Values estimated by a neural network for known or invented materials.

We ran ML-HSE06 + SOC on GaAs0.625P0.375/In0.5625Al0.4375P on Ge(110) (remark: this method failed a lab check) and found that its E_c(In₀.₅₆₂₅Al₀.₄₃₇₅P) - E_c(GaAs₀.₆₂₅P₀.₃₇₅) is 0.00 eV. We ran ML-HSE06 + SOC on the AlAsP (P fraction 0.8125)–AlAsSb (Sb fraction 0.625) heterointerface on a (001) In₀.₉₃₇₅Ga₀.₀₆₂₅P substrate (remark: this method failed a lab check) and found that its E_c(AlAs₀.₃₇₅Sb₀.₆₂₅) - E_c(AlAs₀.₁₈₇₅P₀.₈₁₂₅) is 0.60 eV. We ran ML-HSE06 + SOC on Hg0.0625Zn0.125Cd0.8125S0.5Se0.1875Te0.3125/In0.875Al0.125As0.875P0.125 on Zn0.625Cd0.375Te(001) (remark: this method failed a lab check) and found that its E_c(In₀.₈₇₅Al₀.₁₂₅As₀.₈₇₅P₀.₁₂₅) - E_c(Hg₀.₀₆₂₅Zn₀.₁₂₅Cd₀.₈₁₂₅S₀.₅Se₀.₁₈₇₅Te₀.₃₁₂₅) is -0.28 eV. When the Al₀.₄₃₇₅Ga₀.₅₆₂₅As₀.₅₆₂₅P₀.₄₃₇₅–ZnS₀.₂₅Se₀.₀₆₂₅Te₀.₆₈₇₅ heterointerface on a (001) InP substrate is calculated with ML-HSE06 + SOC (remark: this method failed a lab check), the E_c(ZnS₀.₂₅Se₀.₀₆₂₅Te₀.₆₈₇₅) - E_c(Al₀.₄₃₇₅Ga₀.₅₆₂₅As₀.₅₆₂₅P₀.₄₃₇₅) is 0.30 eV. When the Si–SiGe (Ge fraction 0.40625) heterointerface on a (110) GaAs substrate is calculated with ML-HSE06 + SOC (remark: this method failed a lab check), the E_c(Si₀.₅₉₃₇₅Ge₀.₄₀₆₂₅) - E_c(Si) is 0.24 eV. We ran ML-HSE06 + SOC on In0.9375Al0.0625As0.9375Sb0.0625/Hg0.5Zn0.5Te on Al0.3125Ga0.6875Sb(110) (remark: this method failed a lab check) and found that its E_c(Hg₀.₅Zn₀.₅Te) - E_c(In₀.₉₃₇₅Al₀.₀₆₂₅As₀.₉₃₇₅Sb₀.₀₆₂₅) is 0.76 eV. When the InAlP (In fraction 0.375)–In₀.₃₇₅Ga₀.₆₂₅As₀.₆₂₅P₀.₃₇₅ heterointerface on a (001) In₀.₃₇₅Al₀.₆₂₅As substrate is calculated with ML-HSE06 + SOC (remark: this method failed a lab check), the E_c(In₀.₃₇₅Ga₀.₆₂₅As₀.₆₂₅P₀.₃₇₅) - E_c(In₀.₃₇₅Al₀.₆₂₅P) is -0.28 eV. We ran ML-HSE06 + SOC on the InGaAs (In fraction 0.5)–AlGaSb (Al fraction 0.6875) heterointerface on a (110) InAs substrate (remark: this method failed a lab check) and found that its E_c(Al₀.₆₈₇₅Ga₀.₃₁₂₅Sb) - E_c(In₀.₅Ga₀.₅As) is 1.36 eV. We ran ML-HSE06 + SOC on the AlGaSb (Al fraction 0.1875)–In₀.₈₁₂₅Al₀.₁₈₇₅As₀.₂₅P₀.₇₅ heterointerface on a (110) InAs substrate (remark: this method failed a lab check) and found that its E_c(In₀.₈₁₂₅Al₀.₁₈₇₅As₀.₂₅P₀.₇₅) - E_c(Al₀.₁₈₇₅Ga₀.₈₁₂₅Sb) is -0.71 eV. When the InGaAs (In fraction 0.1875)–GaP heterointerface on a (001) AlP₀.₆₈₇₅Sb₀.₃₁₂₅ substrate is calculated with ML-HSE06 + SOC (remark: this method failed a lab check), the E_c(GaP) - E_c(In₀.₁₈₇₅Ga₀.₈₁₂₅As) is 0.22 eV. We ran ML-HSE06 + SOC on the AlAs–InAlAs (In fraction 0.125) heterointerface on a (001) In₀.₂₃₂₅Ga₀.₇₆₇₅As substrate (remark: this method failed a lab check) and found that its E_c(In₀.₁₂₅Al₀.₈₇₅As) - E_c(AlAs) is 0.10 eV. When GaAs/Si on GaAs(110) is calculated with ML-HSE06 + SOC (remark: this method failed a lab check), the E_c(Si) - E_c(GaAs) is -0.40 eV. When Zn0.75Cd0.25S0.5Te0.5/Si0.125Ge0.84375Sn0.03125 on Ge(110) is calculated with ML-HSE06 + SOC (remark: this method failed a lab check), the E_c(Si₀.₁₂₅Ge₀.₈₄₃₇₅Sn₀.₀₃₁₂₅) - E_c(Zn₀.₇₅Cd₀.₂₅S₀.₅Te₀.₅) is -0.21 eV. We ran ML-HSE06 + SOC on the InAlN (In fraction 0.125)–InAlN (In fraction 0.0625) heterointerface on a (101̄0) AlN substrate (remark: this method failed a lab check) and found that its E_c(In₀.₀₆₂₅Al₀.₉₃₇₅N) - E_c(In₀.₁₂₅Al₀.₈₇₅N) is 0.38 eV. We ran ML-HSE06 + SOC on the InAs₀.₅₆₂₅P₀.₃₁₂₅Sb₀.₁₂₅–AlPSb (Sb fraction 0.8125) heterointerface on a (001) InP substrate (remark: this method failed a lab check) and found that its E_c(AlP₀.₁₈₇₅Sb₀.₈₁₂₅) - E_c(InAs₀.₅₆₂₅P₀.₃₁₂₅Sb₀.₁₂₅) is 0.89 eV. When the Al₀.₁₈₇₅Ga₀.₈₁₂₅As₀.₇₅P₀.₂₅–GaAs heterointerface on a (001) GaAs substrate is calculated with ML-HSE06 + SOC (remark: this method failed a lab check), the E_c(GaAs) - E_c(Al₀.₁₈₇₅Ga₀.₈₁₂₅As₀.₇₅P₀.₂₅) is -0.25 eV. We ran ML-HSE06 + SOC on the GaSb–InAsSb (Sb fraction 0.25) heterointerface on a (110) In₀.₁₂₅Ga₀.₈₇₅Sb substrate (remark: this method failed a lab check) and found that its E_c(InAs₀.₇₅Sb₀.₂₅) - E_c(GaSb) is -0.76 eV. When the Al₀.₁₈₇₅Ga₀.₈₁₂₅As₀.₉₃₇₅Sb₀.₀₆₂₅–AlPSb (Sb fraction 0.375) heterointerface on a (001) In₀.₄₃₇₅Ga₀.₅₆₂₅P substrate is calculated with ML-HSE06 + SOC (remark: this method failed a lab check), the E_c(AlP₀.₆₂₅Sb₀.₃₇₅) - E_c(Al₀.₁₈₇₅Ga₀.₈₁₂₅As₀.₉₃₇₅Sb₀.₀₆₂₅) is -0.20 eV. We ran ML-HSE06 + SOC on Al0.5Ga0.5As/Zn0.5Cd0.5S0.25Se0.75 on GaAs(001) (remark: this method failed a lab check) and found that its E_c(Zn₀.₅Cd₀.₅S₀.₂₅Se₀.₇₅) - E_c(Al₀.₅Ga₀.₅As) is -0.81 eV. We ran ML-HSE06 + SOC on the InGaAs (In fraction 0.375)–CdMgS (Cd fraction 0.0625) heterointerface on a (001) GaAs substrate (remark: this method failed a lab check) and found that its E_c(Cd₀.₀₆₂₅Mg₀.₉₃₇₅S) - E_c(In₀.₃₇₅Ga₀.₆₂₅As) is 0.82 eV. We ran ML-HSE06 + SOC on the SiGe (Ge fraction 0.3125)–InGaP (In fraction 0.25) heterointerface on a (110) Si₀.₇₅Ge₀.₂₅ substrate (remark: this method failed a lab check) and found that its E_c(In₀.₂₅Ga₀.₇₅P) - E_c(Si₀.₆₈₇₅Ge₀.₃₁₂₅) is 0.37 eV. When the ZnO–In₀.₃₇₅Al₀.₁₈₇₅Ga₀.₄₃₇₅N heterointerface on a (0001) In₀.₁₂₅Ga₀.₈₇₅N substrate is calculated with ML-HSE06 + SOC (remark: this method failed a lab check), the E_c(In₀.₃₇₅Al₀.₁₈₇₅Ga₀.₄₃₇₅N) - E_c(ZnO) is -0.34 eV. When In0.3125Ga0.6875As/Al0.5625Ga0.4375As on GaAs(001) is calculated with ML-HSE06 + SOC (remark: this method failed a lab check), the E_c(Al₀.₅₆₂₅Ga₀.₄₃₇₅As) - E_c(In₀.₃₁₂₅Ga₀.₆₈₇₅As) is 0.64 eV. When GaAs0.875P0.125/AlP0.625Sb0.375 on GaAs(001) is calculated with ML-HSE06 + SOC (remark: this method failed a lab check), the E_c(AlP₀.₆₂₅Sb₀.₃₇₅) - E_c(GaAs₀.₈₇₅P₀.₁₂₅) is -0.12 eV. We ran ML-HSE06 + SOC on In0.625Al0.375As/CdS on InP(110) (remark: this method failed a lab check) and found that its E_c(CdS) - E_c(In₀.₆₂₅Al₀.₃₇₅As) is -0.37 eV. We ran ML-HSE06 + SOC on the InP–Cd₀.₅₆₂₅Mg₀.₄₃₇₅S₀.₇₅Se₀.₂₅ heterointerface on a (001) Zn₀.₁₂₅Cd₀.₈₇₅Se substrate (remark: this method failed a lab check) and found that its E_c(Cd₀.₅₆₂₅Mg₀.₄₃₇₅S₀.₇₅Se₀.₂₅) - E_c(InP) is 0.30 eV. When the AlAsP (P fraction 0.3125)–GaP heterointerface on a (110) Ge substrate is calculated with ML-HSE06 + SOC (remark: this method failed a lab check), the E_c(GaP) - E_c(AlAs₀.₆₈₇₅P₀.₃₁₂₅) is 0.11 eV. When the Hg₀.₀₆₂₅Zn₀.₉₃₇₅S₀.₈₁₂₅Te₀.₁₈₇₅–Zn₀.₆₈₇₅Cd₀.₃₁₂₅S₀.₈₁₂₅Se₀.₁₈₇₅ heterointerface on a (001) Si substrate is calculated with ML-HSE06 + SOC (remark: this method failed a lab check), the E_c(Zn₀.₆₈₇₅Cd₀.₃₁₂₅S₀.₈₁₂₅Se₀.₁₈₇₅) - E_c(Hg₀.₀₆₂₅Zn₀.₉₃₇₅S₀.₈₁₂₅Te₀.₁₈₇₅) is -0.16 eV. When the SiGe (Ge fraction 0.25)–SiGe (Ge fraction 0.5) heterointerface on a (001) Si₀.₂₈₁₂₅Ge₀.₅₉₃₇₅Sn₀.₁₂₅ substrate is calculated with ML-HSE06 + SOC (remark: this method failed a lab check), the E_c(Si₀.₅Ge₀.₅) - E_c(Si₀.₇₅Ge₀.₂₅) is 0.22 eV. When the AlAsP (P fraction 0.625)–InAlP (In fraction 0.125) heterointerface on a (110) AlAs₀.₃₇₅P₀.₆₂₅ substrate is calculated with ML-HSE06 + SOC (remark: this method failed a lab check), the E_c(In₀.₁₂₅Al₀.₈₇₅P) - E_c(AlAs₀.₃₇₅P₀.₆₂₅) is 0.01 eV. We ran ML-HSE06 + SOC on the SiGe (Ge fraction 0.25)–SiGe (Ge fraction 0.40625) heterointerface on a (001) Si substrate (remark: this method failed a lab check) and found that its E_c(Si₀.₅₉₃₇₅Ge₀.₄₀₆₂₅) - E_c(Si₀.₇₅Ge₀.₂₅) is 0.06 eV. We ran ML-HSE06 + SOC on the InAlAs (In fraction 0.875)–In₀.₃₇₅Al₀.₆₂₅As₀.₈₁₂₅Sb₀.₁₈₇₅ heterointerface on a (001) InP substrate (remark: this method failed a lab check) and found that its E_c(In₀.₃₇₅Al₀.₆₂₅As₀.₈₁₂₅Sb₀.₁₈₇₅) - E_c(In₀.₈₇₅Al₀.₁₂₅As) is 0.70 eV.